## ZrO2–SiO2 glass (57 mol% ZrO2, 43 mol% SiO2)
ML-DFT-r2SCAN results
remark: a learned potential made the glass
static dielectric constant: 12.4